Compound	Space group	Theory	Result
Rb2ZnPo2	Ibam	ML-r2SCAN shifted to the HSE06 gap + SOC	ideal solar cell efficiency for a 0.5 μm thick absorber with direct absorption only 27.2 %
triclinic C3H2AgS3O2	P1, No. 1	ML-r2SCAN+rVV10	Debye temperature (ΘD) 218 K
triclinic InCu4Ag	P-1, No. 2	ML-DFT (r2SCAN)	unscreened plasma energy of the conduction electrons 7.12 eV
orthorhombic Th4H5As3S	Immm, No. 71	ML-r2SCAN+rVV10	valence-band separation Ev1 − Ev2 0.169 eV